ML-DFT-HSE06 gives the (11-20) surface of LiYbO2 in P63/mmc (from the bulk band edges) a VBM depth below vacuum of 5.98 eV. ML-DFT-r2SCAN predicts that amorphous Ta25O49Si26 at 2.395 g/cm³ (remark: a learned potential made the glass) has a total dielectric constant (electronic + ionic) of 12.9. ML-DFT-r2SCAN predicts that monoclinic CsRaLiHfP$_2$O$_9$ in P2$_1$/c, monoclinic has a static k value of 10.0. ML-DFT-r2SCAN gives orthorhombic Eu$_3$Y$_9$Mg$_2$S$_8$ in Pmmm, orthorhombic an unscreened plasma frequency of 2.02 eV. ML-DFT-r2SCAN predicts that rhombohedral K$_2$Zn(SeO$_3$)$_2$(0001) in R$\bar{3}$m, rhombohedral (from the bulk band edges) has a VBM depth below vacuum of 4.52 eV. ML-DFT-r2SCAN gives non-crystalline Si$_{0.77}$Sc$_{0.23}$O$_{1.04}$N$_{0.56}$ (remark: a learned potential made the glass) a formation energy per atom (ΔE$_f$) of -2.35 eV atom⁻¹. ML-DFT-r2SCAN gives monoclinic AgAu$_5$Sn$_6$ in C2/m, monoclinic a formation energy of -0.05 eV atom⁻¹. ML-DFT-r2SCAN predicts that AgB3Pd3Pt9 in P4/mmm has an estimated band gap of 0.00 eV. ML-r2SCAN+rVV10 with HSE06 band edges gives a VH$_2$(111) [Fm$\bar{3}$m]/AgGaS$_2$(101) [I$\bar{4}$2d] Schottky contact (remark: this method failed a lab check) a Φ$_{Bn}$ of 0.90 eV. ML-DFT-r2SCAN predicts that orthorhombic Zn$_2$GaSbN$_4$ in Pna2$_1$, orthorhombic has a high-frequency dielectric constant ε$_∞$ of 6.43. ML-DFT-r2SCAN predicts that non-crystalline SiO$_2$–MgO–CaO (77 mol% SiO$_2$, 18 mol% MgO, 5 mol% CaO) (remark: a learned potential made the glass) has a total dielectric constant (electronic + ionic) of 5.19. ML-HSE06+SOC predicts that In0.5Ga0.5P/InP on InP(001) (remark: this method failed a lab check) has a conduction band offset ΔE$_c$ (positive if lower in In$_{0.5}$Ga$_{0.5}$P) of -0.18 eV. ML-r2SCAN+rVV10 with HSE06 band edges gives a Ga$_2$AsP(001) [P$\bar{4}$m2] [zincblende (100)]/BaTe$_2$(100) [I4/mcm] stack a valence band offset ΔE$_v$ (positive if lower in BaTe$_2$) of -0.38 eV. ML-DFT-r2SCAN predicts that trigonal Sr$_6$MgAl$_2$Ag$_8$Sn$_9$Au$_4$ in P3m1, trigonal has an estimated band gap of 0.00 eV. ML-DFT-r2SCAN predicts that the neutral point defect $\mathrm{V_{O}}$ in rhombohedral CaAm$_3$GeO$_{10}$ in R$\bar{3}$, rhombohedral (O-rich growth conditions) has a formation energy E$_f$ of 1.58 eV. ML-DFT-r2SCAN gives a dilute Au impurity in hexagonal La in P6/mmm, hexagonal a heat of solution ΔH$_{sol}$ from the pure element of -1.14 eV. ML-DFT-r2SCAN gives tetragonal Y$_2$PtAl$_4$Ge$_2$ in I4/mmm, tetragonal a compression modulus of 98 GPa. ML-DFT-r2SCAN predicts that LaSi on AlN(0001) has an interface energy E$_{int}$ of 1.67 J m-2. ML-DFT-r2SCAN predicts that monoclinic Rh$_2$Ti$_2$C$_3$ in C2/m, monoclinic (remark: without LO-TO splitting) has an ω$_{max}$(Γ) of 796 cm^-1. ML-DFT-r2SCAN gives a RhGa contact to InAlAs$_2$(001) an interface energy E$_{int}$ of 0.91 J m-2. ML-DFT-r2SCAN gives a Be contact to AlP(110) an interface energy E$_{int}$ of 1.83 J m-2. ML-r2SCAN+U gives Zn2(PO4)F in C2/c a hole eff. mass of 2.82 m_0. ML-r2SCAN+U gives TlFeHGaP2O9 in P-1 an estimated band gap of 2.82 eV. ML-DFT-r2SCAN gives orthorhombic Rh$_3$Pt$_3$Sn$_2$ in Pmmm, orthorhombic a G-modulus of 95 GPa.